Machine-learning estimates for real and hypothetical materials (not first-principles results)

Task: estimate the ML-r2SCAN+rVV10 with HSE06 band edges result for antisite Cd on the O sublattice in MgCdO₂ (P3m1, No. 156) (in the growth regime where the defect forms most readily) (remark: further charges may be stable).
Answer: ΔHf (EF = E_VBM + Eg/2) 1.3 eV

Q: What does ML-r2SCAN with HSE06 band edges give for interstitial S in BaZrN2 (P4/nmm) (in the growth that favours it most) (remark: further charges may be stable)?
A: The ΔHf (EF = E_VBM + Eg/2) is 3.1 eV.

Q: What does ML-r2SCAN with HSE06 band edges give for N on O's site in LiTaO2 (P63/mmc) (in the growth that favours it most) (remark: further charges may be stable)?
A: The ΔHf (EF = E_VBM + Eg/2) is 0.0 eV.

Task: estimate the ML model of the study of a defect (r2SCAN, against HSE06's band edges) result for interstitial H in CdAl2O4 (Pnma) (remark: further charges may be stable).
Answer: defect formation energy at mid-gap under the most favorable growth conditions 1.0 eV